Estimates for ideal, clean interfaces

Crystal  Method  Remark  Result
MoSi-ended Mo3Si(001) (A15 structure) covered by Be(0001)  estimated r2SCAN+rVV10  this method has passed no lab check, and failed one on pairs that react  interface separation energy 3.27 J m⁻²
monoclinic TaTe2(20-1) on a trigonal Ge2Sb2Te5(0001) substrate  estimated r2SCAN+rVV10  this method failed a lab check: work of separation  work of separation per unit area 0.29 J m⁻²
cubic VIr3(111) on a hexagonal La(0001) substrate  estimated r2SCAN+rVV10  -  work of separation per unit area 3.79 J m⁻²
cubic CuS2(100) on a cubic CaS(100) substrate  estimated r2SCAN+rVV10  this method failed a lab check: work of separation  work of separation per unit area 0.6 J m⁻²
cubic Pt(111) on a cubic NdTe(100) substrate  estimated r2SCAN+rVV10  -  work of separation per unit area 2.8 J m⁻²
Sb(0001) on MoN(0001) (δ-MoN structure)  estimated r2SCAN+rVV10  this method has passed no lab check, and failed one on pairs that react  interface separation energy 0.71 J m⁻²
TiAl(101) on HfO2(100) (polar orthorhombic hafnia structure)  estimated r2SCAN+rVV10  this method failed a lab check: a work of adhesion's change between two substrates  interface separation energy 1.86 J m⁻²
P63/mmc Hf(0001) on F-43m SiGe(110)  estimated r2SCAN+rVV10  this method failed a lab check: work of separation  work of separation per unit area 3.52 J m⁻²